Surrogate-model predictions

formula & symmetry & case & theory & binding energy (positive if they attract) (Be_Hf(0) + Sr_Hf(0) → Be_Hf–Sr_Hf(0)) [eV] \\
\hline
monoclinic HfO2 & P21/c & Be on Hf's site next to Sr on Hf's site & ML-predicted HSE06 & 2.13 \\